Estimated by a model fitted to DFT

ML-r²SCAN+rVV10 gives V2C(110) grown on YRh2(100) a work of separation of 4.5 J/m².
ML-r²SCAN+rVV10 gives Y2BiO2(103) grown on Li3P(10-10) (remark: this method failed a lab check: work of separation) a work of separation of 0.8 J/m².